Machine-learning estimates for possibly hypothetical materials:

When Cr3La3S8 (P-1) is calculated with ML-hybrid DFT (HSE06), the predicted band gap is 0.76 eV.

When Rb$_{2}$Zn(SeO$_{3}$)$_{2}$ (R$\bar{3}$m, no. 166) is calculated with ML-DFT (r2SCAN), the mean electron effective mass is 1.02 electron masses.

When Cmc21 Ge2ON2(010) on P-3m1 MgBr2(0001) is calculated with ML-r²SCAN+rVV10 (remark: this method failed a lab check), the work of separation is 0.20 J/m².

When CaGaSn (P63/mmc) is calculated with ML-DFT-PBEsol, the bulk modulus is 46.4 GPa.

When Ag and Sr on each other's sites in Sr2RhAg (P21/m) (charge: 0) is calculated with ML-DFT (r2SCAN), the energy to exchange two nearby atoms is 2.34 eV.

We ran ML-r²SCAN with HSE06 band edges on the In$_{2}$AsP(110)/NiBi$_{2}$ interface (remark: this method failed a lab check) and found that its electron barrier is 0.02 eV.

We ran ML-r²SCAN+rVV10 on BaTiO$_{3}$(100) (Amm2)/PbZrO$_{3}$(001) (Pbam), fit 2 (remark: this method failed a lab check) and found that its work of separation is 2.50 J/m².

When Al$_{0.53}$Si$_{0.47}$O$_{x}$N$_{y}$ glass (N/(N+O) = 0.14) is calculated with ML-r²SCAN+rVV10 (remark: a learned potential made the glass), the Young's modulus is 126 GPa.

When a Sc$_{2}$Se$_{3}$(001) (Fddd)/InP(110) (F$\bar{4}$3m) junction is calculated with ML-r²SCAN+rVV10 with HSE06 band edges, the valence offset (film less substrate) is -0.03 eV.

We ran ML-hybrid DFT (HSE06) on NaPrCdS$_{3}$ (P6$_{3}$mc, no. 186) (remark: 4f levels left out) and found that its predicted band gap is 3.13 eV.

When Sn$_{3}$MoO$_{6}$ (R3, no. 146) is calculated with ML-r²SCAN+U, with HSE06's ε∞, the static dielectric constant is 18.3.

When amorphous SiO$_{2}$/HfO$_{2}$ with a mixed-oxide dipole layer (75% Sn, 25% Sm) is calculated with ML-DFT (r2SCAN) (remark: a learned potential made the glass; this method failed a lab check; the HfO2 is largely crystalline), the threshold shift is -0.137 V.

We ran ML-DFT (r2SCAN) on a crystalline Ta$_{3}$TiN$_{4}$ gate electrode on a-ZrO$_{2}$ (remark: a learned potential made the glass) and found that its unrelaxed work of separation is 1.92 J/m².

We ran ML-r²SCAN+rVV10 on bilayer CoTe$_{2}$ (remark: this method failed a lab check) and found that its work of separation is 0.786 J/m².

When RbNaZrCl$_{6}$ (P$\bar{3}$1c, no. 163) is calculated with ML-DFT (r2SCAN), the shear modulus is 5.9 GPa.

We ran ML-DFT (r2SCAN) on SmRh$_{5}$Cu$_{4}$ (Cmmm, no. 65) and found that its formation energy is -0.17 eV per atom.